At the ML-DFT (r2SCAN) level, Ce and Cu on each other's sites in La6CeY3Cu33Si2 (space group C2) (charge: 0) shows a ΔE for site exchange of a nearby atom pair of 1.65 eV.
At the ML-DFT (r2SCAN) level, paired Cu-on-Pt and Pt-on-Cu antisites in Ba3CuPtO6 (space group C2/c) (charge: 0) shows a ΔE for site exchange of a nearby atom pair of 1.33 eV.
According to ML-DFT (r2SCAN), paired Cu-on-Ta and Ta-on-Cu antisites in Cu3Ta2O8 (space group P-1) (charge: 0) has a ΔE for site exchange of a nearby atom pair of 2.30 eV.
According to ML-DFT (r2SCAN), paired Ga-on-Ag and Ag-on-Ga antisites in Ca3ZnGa19Cu12Ag4 (space group P-3m1) (charge: 0) has a ΔE for site exchange of a nearby atom pair of 0.01 eV.
According to ML-DFT (r2SCAN), paired Zn-on-S and S-on-Zn antisites in strontium zinc oxysulfide (SrZnOS) (space group Pnma) (charge: 0) has a ΔE for site exchange of a nearby atom pair of 5.32 eV.
At the ML-DFT (r2SCAN) level, paired W-on-Nb and Nb-on-W antisites in NbW (space group Cmmm) (charge: 0) shows a ΔE for site exchange of a nearby atom pair of 0.05 eV.
According to ML-DFT (r2SCAN), F and Te on each other's sites in Te7O6F30 (space group P-1) (charge: 0) has a ΔE for site exchange of a nearby atom pair of 6.91 eV.
At the ML-DFT (r2SCAN) level, Rh and Fe on each other's sites in Fe4Rh3B2 (space group P4/mmm) (charge: 0) shows a ΔE for site exchange of a nearby atom pair of 0.48 eV.